| compound | space group | theory | result |
|---|---|---|---|
| WPdSe3S | P-6m2 | ML-r²SCAN+rVV10 shifted to the HSE06 gap | efficiency of an ideal solar cell 0.5 μm thick by direct absorption 11.7 % |
| CsSnO5As | P31c, No. 159 | ML-DFT (r2SCAN) | electron polaron binding 113 meV |
| Pt10PdAl8Ca3 | Ima2, No. 46 | ML-DFT (r2SCAN) | mean sound speed 2.63 km/s |
| BiAgCaCl6 (11-1) | Cc, No. 9 | ML-r²SCAN+rVV10 | estimated gap at face 3.12 eV |
| film of Ti5Te4(100) (I4/m) on Pt2B(101) (Pnnm) | - | ML-r²SCAN+rVV10 | contact potential -1.64 eV |
| Ge14H24Ag2F4O4Se4 | P-1, No. 2 | ML-r²SCAN+rVV10 | gap slope with pressure -110 meV/GPa |
| W16PtSn8Cu7 | R32, No. 155 | ML-DFT (r2SCAN) | states at Fermi level 0.370 per eV per atom |
| GaZrTaB | P63mc, No. 186 | ML-DFT (r2SCAN) | volume 16.1 Å³/atom |